Approximate values: calculated results with some random noise added.

The predicted Ec − ε(0/2−) for Ga_Hf–Ga_Hf in hafnium zirconate (HfZrO₄) (Pc, an ordered alloy) (remark: the host may rearrange around Ga_Hf–Ga_Hf(0)), using approximate HSE06, is about 3.99 eV.
Evaluating the complex binding energy for (Hf_La-Zr_La)× from Hf_La• + Zr_La′ (isolated defects minus complex) for Zr_La–Hf_La in hexagonal lanthanum(III) oxide (P3̄m1) with approximate r2SCAN gives about 0.59 eV.
For the dopant energy on the As sublattice deep inside GaAs, relative to the primary interface site for the In₀.₂₅Ga₀.₇₅As/GaAs(001) heterostructure with an interfacial As atom replaced by Bi (1.56×10¹⁴ per cm²), the approximate r2SCAN value is about -0.05 eV.
Approximate r2SCAN formation energy of a vacancy for W migration by the vacancy mechanism in Pt (Fm-3m, fcc, on Pt's site, paired with a vacancy of Pt): 0.60 eV.
Result for the GaSb/AlSb₀.₆₂₅As₀.₃₇₅ heterojunction grown on GaSb(110), approximate HSE06 + spin-orbit coupling level, CBO (AlAs₀.₃₇₅Sb₀.₆₂₅ − GaSb): 0.33 eV.
Approximate HSE06 | the Al₀.₅Ga₀.₅As/GaAs(001) heterostructure with an interfacial As atom replaced by Se (1.56×10¹⁴ per cm²) | E_seg (relative to bulk GaAs) | -0.04 eV
Our approximate r²SCAN+rVV10 with HSE06 band edges estimate of the Schottky barrier Φn for tetragonal Pt₂Si(112) on a cubic ScAuSn(110) substrate (remark: this method failed a lab check: a barrier's change between two metals on one substrate) is -0.7 eV.
The approximate HSE06 result for the Ec − ε(0/1−) of P_N–Mg_Ga in gallium mononitride (GaN) (remark: Mg_Ga–P_N can rearrange into a lower defect) is about 1.8 eV.
Approximate r2SCAN | Al-doped hcp-Co at 800 K | segregation energy at the most favorable site | -0.32 eV
Note that the approximate r2SCAN vacancy–solute binding energy (positive values indicate attraction) for Mo migration by the vacancy mechanism in Cu (Fm-3m, fcc, on Cu's site, paired with a vacancy of Cu) is -0.04 eV.
Our approximate HSE06 estimate of the complex binding energy for neutral pair from neutral constituents (isolated defects minus complex) for B on Si's site next to interstitial Cu in α-quartz SiO2 (P3221) is about 6.13 eV.
